Neural-network predictions for known or invented materials:

ScIn<sub>3</sub>/Si (100) stack, with Se segregation | ML-r2SCAN | interface energy: 0.5 J/m2
LuSi/BeTe (110) stack | ML-r2SCAN | interface energy: -0.1 J/m2
NbAu2 on AlGaN2(0001) | ML-r2SCAN | interface energy: 1.4 J/m2
TaNi2 on GaN(10-10) | ML-r2SCAN | interface energy: 1.6 J/m2
Sc<sub>3</sub>RuC<sub>4</sub>/ZnO (000-1) stack | ML-r2SCAN | interface energy: -4.6 J/m2
Er<sub>5</sub>Si<sub>3</sub>/Si (111) stack, with Hf segregation | ML-r2SCAN | interface energy: 0.3 J/m2
Rh<sub>2</sub>P/β-Ga<sub>2</sub>O<sub>3</sub> (001) stack | ML-r2SCAN | interface energy: 1.8 J/m2
Sc<sub>3</sub>RuC<sub>4</sub>/InGaAs<sub>2</sub> (001) stack | ML-r2SCAN | interface energy: -0.4 J/m2
ZrZn/N-terminated diamond (110) stack | ML-r2SCAN | interface energy: 4.3 J/m2
IrGa on AlP(110) | ML-r2SCAN | interface energy: 0.6 J/m2
IrO<sub>2</sub>/Si (111) stack, with Ga segregation | ML-r2SCAN | interface energy: -4.9 J/m2
TaPt<sub>2</sub>/GaP (110) stack | ML-r2SCAN | interface energy: 1.1 J/m2